Machine-learning estimates, not calculations

Task: estimate the ML-estimated r2SCAN+rVV10 result for Pt(110) (Fm-3m) with a Fe3Al(100) (Fm-3m) overlayer.
Answer: work of separation per unit area 5.48 J/m2

Q: What does ML-estimated r2SCAN+rVV10 give for P4/nmm Bi2OS2(001) on P-3m1 ZrSe2(0001)?
A: The work of separation per unit area is 0.31 J/m2.

Q: What does ML-estimated r2SCAN+rVV10 give for Cmcm YGe(010) on Cmc21 Si2N2O(010) (remark: this method failed a lab check: work of separation)?
A: The work of separation per unit area is 2.1 J/m2.

Task: estimate the ML-estimated r2SCAN+rVV10 result for BaWO4(001) with a Co(0001) overlayer (remark: this method failed a lab check: a work of adhesion's change between two substrates).
Answer: interface separation energy 0.76 J/m2

Task: estimate the ML-estimated r2SCAN+rVV10 result for Ta5Si3(101) (I4/mcm) with an Au(111) (Fm-3m) overlayer.
Answer: work of separation per unit area 3.36 J/m2

Task: estimate the ML-estimated r2SCAN+rVV10 result for Cu2ZnGeS4(110) (I-42m) with a TaP(103) (I41md) overlayer (remark: this method failed a lab check: work of separation).
Answer: work of separation per unit area 0.93 J/m2

Task: estimate the ML-estimated r2SCAN+rVV10 result for P63/m Nb3S4(11-20) on P63/mmc Ru(10-10).
Answer: work of separation per unit area 2.51 J/m2

Q: What does ML-estimated r2SCAN+rVV10 give for ScSb(100) (Fm-3m) with a FeB(210) (Pnma) overlayer?
A: The work of separation per unit area is 1.97 J/m2.

Task: estimate the ML-estimated r2SCAN+rVV10 result for InGaSb2(100) (P-4m2) [zincblende (110)] with an Ag(111) (Fm-3m) overlayer (remark: this method failed a lab check: work of separation).
Answer: work of separation per unit area 1.15 J/m2

Task: estimate the ML-estimated r2SCAN+rVV10 result for R-3m CuInO2(01-12) on R-3c Al2O3(01-12).
Answer: work of separation per unit area 1.17 J/m2

Q: What does ML-estimated r2SCAN+rVV10 give for Cmcm ScGe2(010) on Pm-3m PrMg(110)?
A: The work of separation per unit area is 2.4 J/m2.

Task: estimate the ML-estimated r2SCAN+rVV10 result for P63/mmc Ru(10-10) on Pnma PtSi(101).
Answer: work of separation per unit area 4.46 J/m2

Task: estimate the ML-estimated r2SCAN+rVV10 result for BaAgSb(10-12) (P63/mmc) with a TiSe2(0001) (P-3m1) overlayer (remark: this method failed a lab check: work of separation).
Answer: work of separation per unit area 0.76 J/m2

Q: What does ML-estimated r2SCAN+rVV10 give for NaCl(001) with a Sc(0001) overlayer (remark: this method failed a lab check: a work of adhesion's change between two substrates)?
A: The interface separation energy is 0.52 J/m2.

Task: estimate the ML-estimated r2SCAN+rVV10 result for Mo(111) (Im-3m) with a LaZn(111) (Pm-3m) overlayer.
Answer: work of separation per unit area 3.23 J/m2

Task: estimate the ML-estimated r2SCAN+rVV10 result for P213 PdGa(111) on F-43m BAs(111)A (remark: this method failed a lab check: work of separation).
Answer: work of separation per unit area 2.75 J/m2

Q: What does ML-estimated r2SCAN+rVV10 give for NaCl(100) (Fm-3m) with a Re(0001) (P63/mmc) overlayer (remark: this method failed a lab check: work of separation)?
A: The work of separation per unit area is 0.37 J/m2.

Task: estimate the ML-estimated r2SCAN+rVV10 result for BiOI(001) (P4/nmm) with a MoO2(010) (P21/c) overlayer (remark: this method failed a lab check: work of separation).
Answer: work of separation per unit area 0.17 J/m2

Q: What does ML-estimated r2SCAN+rVV10 give for Pmmn Cu3Sn(021) on Pnma PtSi(101)?
A: The work of separation per unit area is 2.46 J/m2.

Task: estimate the ML-estimated r2SCAN+rVV10 result for Au(111) on WO2(111) (tugarinovite structure) (remark: this method has passed no lab check, and failed one on pairs that react).
Answer: interface separation energy 1.34 J/m2

Task: estimate the ML-estimated r2SCAN+rVV10 result for CeO2(111) (Fm-3m) with a CoGe(001) (C2/m) overlayer (remark: this method failed a lab check: work of separation).
Answer: work of separation per unit area 1.71 J/m2

Q: What does ML-estimated r2SCAN+rVV10 give for Cmcm TaB(010) on Im-3m Mo(100)?
A: The work of separation per unit area is 7.98 J/m2.

Task: estimate the ML-estimated r2SCAN+rVV10 result for ZnCN2(110) (I-42d) with a ZnSnP2(101) (I-42d) overlayer.
Answer: work of separation per unit area 0.85 J/m2

Q: What does ML-estimated r2SCAN+rVV10 give for Im-3m W(100) on I-42d CuInTe2(001) (remark: this method failed a lab check: work of separation)?
A: The work of separation per unit area is 2.52 J/m2.

Task: estimate the ML-estimated r2SCAN+rVV10 result for I4/mmm WSi2(001) on P42/mnm Ti2N(110).
Answer: work of separation per unit area 4.46 J/m2

Q: What does ML-estimated r2SCAN+rVV10 give for RuB2(110) with a Fe(110) overlayer (remark: this method has passed no lab check, and failed one on pairs that react)?
A: The interface separation energy is 4.64 J/m2.

Q: What does ML-estimated r2SCAN+rVV10 give for I4/mcm Mo5Ge3(101) on Im-3m Li(110)?
A: The work of separation per unit area is 2.17 J/m2.

Q: What does ML-estimated r2SCAN+rVV10 give for PdCoO2(01−12) with a Cd(0001) overlayer (remark: this method has passed no lab check, and failed one on pairs that react)?
A: The interface separation energy is 1.28 J/m2.

Task: estimate the ML-estimated r2SCAN+rVV10 result for ZrO2(001) (P42/nmc) with a KF(100) (Fm-3m) overlayer.
Answer: work of separation per unit area 0.44 J/m2

Task: estimate the ML-estimated r2SCAN+rVV10 result for Pt3Sn(111) on Sr-ended SrZrO3(010) (orthorhombic perovskite structure) (remark: this method failed a lab check: a work of adhesion's change between two substrates).
Answer: interface separation energy 1.15 J/m2

Q: What does ML-estimated r2SCAN+rVV10 give for SmRh(111) (Pm-3m) with a Cr2AlC(0001) (P63/mmc) overlayer?
A: The work of separation per unit area is 3.81 J/m2.

Q: What does ML-estimated r2SCAN+rVV10 give for BaSnO3(100) (Pm-3m) with a ScB2(10-11) (P6/mmm) overlayer (remark: this method failed a lab check: work of separation)?
A: The work of separation per unit area is 2.56 J/m2.